Predictions of a model fitted to DFT for known or invented materials (not simulated directly).

Q: What does ML-HSE06 give for the (011) surface plane of AuAsS₄ in P-1 (from the bulk band edges)?
A: The ionization energy is 6.44 eV.

Task: estimate the ML-r2SCAN result for the (101) surface of TiSiO4 in I41/amd (from the bulk band edges).
Answer: ionization energy 7.58 eV

Q: What does ML-r2SCAN give for the (132) surface plane of LaAl(BO₃)₂ in C2/c (from the bulk band edges)?
A: The ionization energy is 7.14 eV.

Task: estimate the ML-HSE06 result for the (101) surface plane of MgAl₂GeN₄ in I-42m (from the bulk band edges).
Answer: ionization energy 6.22 eV